# Machine-learning estimates for possibly hypothetical materials (not simulated directly)

| Formula | Symmetry | Theory | Refractive index at 589 nm |
|---|---|---|---|
| O2Sr | No. 140 | ML-r2SCAN+rVV10 shifted to the HSE06 gap | 1.76 |
| CoLi2O4Sn | No. 5 | ML-r2SCAN+U shifted to the HSE06 gap | 1.95 |
| Pb3(VO)2(SbO4)4 | P-1 | ML-r2SCAN shifted to the HSE06 gap | 2.17 |
| CaFeIO6 | No. 149 | ML-r2SCAN+U shifted to the HSE06 gap | 1.96 |